In place of calculations or measurements, all entries below give a machine-learned model's estimate of what the named method would yield. Some random noise has been added.

The ML-predicted r2SCAN functional places the interface segregation energy for interstitial S placed at the amorphous Ta0.6Si0.4O2.3-on-Si(001) interface (remark: an idealized interface; a learned potential made the glass) at about -1.88 eV.
When the Be4V complex in silicon after capturing a single Zr interstitial (remark: all defects neutral) is treated with ML-predicted HSE06, the interstitial trapping energy is about 2.7 eV.
According to ML-predicted HSE06, the neutral binding energy (referenced to the two isolated neutral defects, positive if pairing is favoured) for HfSiO4 (I41/amd) with the Ni-on-Si substitution sitting right next to a vacancy left by a missing Hf atom equals 1.6 eV.
The pair binding energy obtained with ML-predicted HSE06 for a complex of the Zn_B substitutional defect and the H_i defect at nearest-neighbour separation in bulk hexagonal BN (remark: all defects neutral) is 5.2 eV.
Checked the ML-predicted r2SCAN relaxed work of separation (cost per unit area of detaching the film, with the impurity on the more favourable face) for CuAu(101) bonded to 4H-type SiC(11-20) with H impurities at 6.5e14 cm⁻² in between (remark: not checked against measurements) and got 1.0 J/m².
For the interface segregation energy (referenced to the dopant inside the semiconductor, negative if the best interface site attracts it) for a single Sb atom replacing Ge at the interface between Ir2Si and Ge(110) (remark: an idealized interface), the ML-predicted r2SCAN value is -1.2 eV.
We report the ML-predicted HSE06 defect binding energy (pair and separate parts all uncharged, positive means bound) for an added Ru atom on top of the layer and substitutional vanadium on the W site on neighbouring sites in monolayer WSe2 as about 2.1 eV.
